| Crystal | Space group | Theory | Result |
|---|---|---|---|
| Hf2BiCsO6 | P-4 | ML-r2SCAN0 | optical dielectric constant 3.35 |
| BiNaTeS | C2/m | ML-HSE06 | optical dielectric constant 10.3 |
| CsRbNa2Sn2Hg2Te8 | P1 | ML-r2SCAN | ε∞ (r2SCAN) 6.78 |
| Ni2GaO2(LaO3) | Pbam | ML-r2SCAN+U and HSE06 | optical dielectric constant 4.44 |
| PtTl2F6 | P-3m1 | ML-HSE06 | optical dielectric constant 3.15 |
| Sc2Si2O7 | P43212 | ML-r2SCAN | optical dielectric constant 3.56 |
| Zn13Ag6O16 | P-43n | ML-r2SCAN | ε∞ (r2SCAN) 5.75 |
| VFe2Pb7S17 | R3 | ML-r2SCAN | ε∞ (r2SCAN) 13.3 |
| AlGaBaS4 | P4/nbm | ML-HSE06 | optical dielectric constant 4.29 |
| VN2H | P212121 | ML-r2SCAN | optical dielectric constant 11.6 |
| Zn2Th3SbAs5 | P1 | ML-HSEsol | optical dielectric constant 16.6 |
| Zn2Be2Se3Te | Pmn21 | ML-r2SCAN | ε∞ (r2SCAN) 6.32 |
| Mg3K2CsF9 | Cmcm | ML-HSE06, on the structure from r2SCAN0 | high-frequency dielectric constant (HSE06) 2.01 |
| KInBiSb2P | Pnma | ML-HSEsol | optical dielectric constant 12.4 |
| KAlC2N4 | P-4n2 | ML-r2SCAN | ε∞ (r2SCAN) 2.75 |
| YScSr3O6 | R-3c | ML-r2SCAN+U and HSE06 | optical dielectric constant 3.62 |
| SnO | Pmn21 | ML-HSE06 | optical dielectric constant 6.10 |
| MgBe3Te4 | Pmc21 | ML-r2SCAN | ε∞ (r2SCAN) 6.34 |
| Be3Ba6Ge6S9N4O6 | P-1 | ML-r2SCAN | optical dielectric constant 4.27 |
| C18H18N2S2 | Cc | ML-r2SCAN | optical dielectric constant 3.08 |
| MgB2GeN4 | I-42m | ML-HSE06 | optical dielectric constant 4.74 |
| Mg7Sr9O21 | R-3c | ML-r2SCAN+U and HSE06 | optical dielectric constant 3.17 |
| TbGeO3Cl | C2/m | ML-HSE06, on the structure from r2SCANh | high-frequency dielectric constant (HSE06) 3.29 |
| Zr2Sr3O7 | I4/mmm | ML-r2SCAN | ε∞ (r2SCAN) 3.99 |